Machine-learning estimates, not calculations

{"formula": "cubic HoTe (100) on ferroelectric orthorhombic HfO₂ (110)", "xc": "ML-estimated r2SCAN+rVV10", "remark": "this method failed a lab check: work of separation", "W_sep [J m-2]": 1.3}
{"formula": "orthorhombic SrH₂ (011) on β-SiB₃ (010)", "xc": "ML-estimated r2SCAN+rVV10", "W_sep [J m-2]": 1.7}
{"formula": "VSi₂ (0001)/Au (001) interface", "xc": "ML-estimated r2SCAN+rVV10", "remark": "this method has passed no lab check, and failed one on pairs that react", "W_sep [J m-2]": 2.6}
{"formula": "inverse perovskite Ti₃AlN (110) on cubic CoSi (100)", "xc": "ML-estimated r2SCAN+rVV10", "W_sep [J m-2]": 4}
{"formula": "body-centered cubic Li (100) on body-centered cubic K (100)", "xc": "ML-estimated r2SCAN+rVV10", "W_sep [J m-2]": 0.4}
{"formula": "cubic TiC (100) on rhombohedral Bi₃Se₄ (0001)", "xc": "ML-estimated r2SCAN+rVV10", "W_sep [J m-2]": 0.6}
{"formula": "cubic Pd₃Sn (100) on monoclinic Cu₆Sn₅ (110)", "xc": "ML-estimated r2SCAN+rVV10", "W_sep [J m-2]": 3.2}
{"formula": "orthorhombic CuTe (001) on hexagonal Ho (0001)", "xc": "ML-estimated r2SCAN+rVV10", "W_sep [J m-2]": 1.9}
{"formula": "cubic LuPd (110) on cubic Lu₂Ti₂O₇ (110)", "xc": "ML-estimated r2SCAN+rVV10", "remark": "this method failed a lab check: work of separation", "W_sep [J m-2]": 1.9}
{"formula": "cubic YZn (111) on monoclinic In₂Ge₂O₇ (110)", "xc": "ML-estimated r2SCAN+rVV10", "remark": "this method failed a lab check: work of separation", "W_sep [J m-2]": 2.7}
{"formula": "cubic TmMg (100) on tetragonal Ba₂ZrO₄ (001)", "xc": "ML-estimated r2SCAN+rVV10", "remark": "this method failed a lab check: work of separation", "W_sep [J m-2]": 1.4}
{"formula": "cubic LuMg (110) on tetragonal ZnGeP₂ (110)", "xc": "ML-estimated r2SCAN+rVV10", "remark": "this method failed a lab check: work of separation", "W_sep [J m-2]": 2.7}
{"formula": "Pm-3m RuAl(110) on Pmmn CuTe(001)", "xc": "ML-estimated r2SCAN+rVV10", "W_sep [J m-2]": 1.5}
{"formula": "hexagonal Tb (101̄0) on body-centered cubic K (110)", "xc": "ML-estimated r2SCAN+rVV10", "W_sep [J m-2]": 0.5}
{"formula": "full-Heusler Co₂FeAl (100) on cubic InAs (100)", "xc": "ML-estimated r2SCAN+rVV10", "remark": "this method failed a lab check: work of separation", "W_sep [J m-2]": 2.9}
{"formula": "cubic RhSi (100) on PbFCl-type LaSF (001)", "xc": "ML-estimated r2SCAN+rVV10", "remark": "this method failed a lab check: work of separation", "W_sep [J m-2]": 1.1}
{"formula": "cubic BaMoO₃ (100) on cubic Cu₃NbS₄ (110)", "xc": "ML-estimated r2SCAN+rVV10", "remark": "this method failed a lab check: work of separation", "W_sep [J m-2]": 0.8}
{"formula": "cubic CoSi₂ (110) on cubic SrSe (100)", "xc": "ML-estimated r2SCAN+rVV10", "remark": "this method failed a lab check: work of separation", "W_sep [J m-2]": 0.8}
{"formula": "Pm-3m TmTl(111) on R-3m PtTe(0001)", "xc": "ML-estimated r2SCAN+rVV10", "W_sep [J m-2]": 1.9}
{"formula": "NiGe (011)/V (110) interface", "xc": "ML-estimated r2SCAN+rVV10", "remark": "this method has passed no lab check, and failed one on pairs that react", "W_sep [J m-2]": 3.8}
{"formula": "cubic Pd₃Sn (100) on cubic LaTe (100)", "xc": "ML-estimated r2SCAN+rVV10", "W_sep [J m-2]": 2.6}
{"formula": "Fm-3m Co2MnSi(111) on Fm-3m BaF2(110)", "xc": "ML-estimated r2SCAN+rVV10", "remark": "this method failed a lab check: work of separation", "W_sep [J m-2]": 0.7}
{"formula": "body-centered cubic Ta (110) on body-centered cubic Ag₃PO₄ (100)", "xc": "ML-estimated r2SCAN+rVV10", "remark": "this method failed a lab check: work of separation", "W_sep [J m-2]": 3.6}
{"formula": "monoclinic SrBiO₃ (101̄) on body-centered cubic Ag₃PO₄ (110)", "xc": "ML-estimated r2SCAN+rVV10", "W_sep [J m-2]": 1}